According to ML-r2SCAN+U, a (11-20)-oriented surface of rhombohedral Mg2MnRuO6 (space group R3, no. 146) has a surface energy of 1.50 J/m2.
According to ML-DFT-r2SCAN, a (106)-oriented surface of orthorhombic Sr2Pt8Ge (space group Amm2, no. 38) has a surface energy of 1.41 J/m2.